At the ML-r2SCAN with HSE06 band edges level, the point defect Li<sub>Mg</sub> in Ba<sub>2</sub>MgWO<sub>6</sub> (space group Fm-3m, no. 225) (in the growth that favours it most) (remark: further charges may be stable) shows a formation energy ΔE<sub>f</sub> with the Fermi level at the center of the bandgap of -0.20 eV.
At the ML-r2SCAN with HSE06 band edges level, Se vacancy in Cu2ZnSiSe4 (space group Pmn21) (in the growth that favours it most) (remark: further charges may be stable) shows a formation energy ΔE<sub>f</sub> with the Fermi level at the center of the bandgap of 2.20 eV.
At the ML-r2SCAN with HSE06 band edges level, the point defect V<sub>Cu</sub> in Cu<sub>4</sub>Ge<sub>3</sub>O<sub>8</sub> (space group R-3m, no. 166) (in the growth that favours it most) (remark: further charges may be stable) shows a formation energy ΔE<sub>f</sub> with the Fermi level at the center of the bandgap of 0.35 eV.
According to an ML model of the study of a defect (r2SCAN, against HSE06's band edges), the point defect H<sub>i</sub> in Tm<sub>3</sub>GaO<sub>6</sub> (space group Cmc2<sub>1</sub>, no. 36) (remark: further charges may be stable) has an energy of formation of the defect with the Fermi energy at the gap centre, in the growth limit that favours it of 1.03 eV.
According to an ML model of the study of a defect (r2SCAN, against HSE06's band edges), the point defect Pd<sub>B</sub> in BAs (space group F-43m, no. 216) (remark: further charges may be stable) has an energy of formation of the defect with the Fermi energy at the gap centre, in the growth limit that favours it of 3.28 eV.
According to ML-r2SCAN with HSE06 band edges, the point defect Sc<sub>i</sub> in RbSc<sub>2</sub>InCu<sub>2</sub>Te<sub>6</sub> (space group C2/m, no. 12) (in the growth that favours it most) (remark: further charges may be stable) has a formation energy ΔE<sub>f</sub> with the Fermi level at the center of the bandgap of 2.20 eV.
At the ML model of the study of a defect (r2SCAN, against HSE06's band edges) level, the point defect O<sub>i</sub> in MgAlBO<sub>4</sub> (space group P2<sub>1</sub>, no. 4) (remark: further charges may be stable) shows an energy of formation of the defect with the Fermi energy at the gap centre, in the growth limit that favours it of 2.21 eV.
At the ML model of the study of a defect (r2SCAN, against HSE06's band edges) level, the point defect N<sub>i</sub> in ordered Sr<sub>0.75</sub>Ca<sub>0.25</sub>O (space group Pm-3m, no. 221) (remark: further charges may be stable) shows an energy of formation of the defect with the Fermi energy at the gap centre, in the growth limit that favours it of 4.21 eV.
At the ML-r2SCAN+rVV10 with HSE06 band edges level, the point defect H<sub>i</sub> in MgCdHfS<sub>4</sub> (space group Imma, no. 74) (in the growth that favours it most) (remark: further charges may be stable) shows a formation energy ΔE<sub>f</sub> with the Fermi level at the center of the bandgap of 0.82 eV.
According to an ML model of the study of a defect (r2SCAN, against HSE06's band edges, with one trapped carrier's self-interaction removed), the point defect Ce<sub>i</sub> in HfB<sub>2</sub>O<sub>5</sub> (space group P2<sub>1</sub>/c, no. 14) (remark: further charges may be stable) has an energy of formation of the defect with the Fermi energy at the gap centre, in the growth limit that favours it of 5.12 eV.
According to ML-r2SCAN+rVV10 with HSE06 band edges, the point defect N<sub>B</sub> in Tl<sub>3</sub>BSe<sub>3</sub> (space group P2<sub>1</sub>/m, no. 11) (in the growth that favours it most) (remark: further charges may be stable) has a formation energy ΔE<sub>f</sub> with the Fermi level at the center of the bandgap of 2.23 eV.
According to an ML model of the study of a defect (r2SCAN+rVV10, against HSE06's band edges), the point defect Fe<sub>Ga</sub> in BaGa<sub>2</sub>As<sub>2</sub> (space group P2<sub>1</sub>/c, no. 14) (remark: further charges may be stable) has an energy of formation of the defect with the Fermi energy at the gap centre, in the growth limit that favours it of 0.85 eV.